ML-DFT-r2SCAN gives orthorhombic BaHf7AsO16 in C2221, orthorhombic a formation energy from the elements of -3.44 eV/atom. ML-DFT-r2SCAN predicts that monoclinic K6Mn2CdGe2O10 in P21/c, monoclinic (remark: without LO-TO splitting) has a highest phonon wavenumber at q = 0 (without LO–TO splitting) of 773 cm-1. ML-r2SCAN+rVV10 predicts that Sb(0001) deposited on VC(001) (rock salt type) (remark: this method failed a lab check) has a separation work of 0.61 J/m^2. ML-r2SCAN+rVV10 predicts that tetragonal Fr2SnCl4 in P-4m2, tetragonal has a hole effective mass mp* of 0.314 m₀.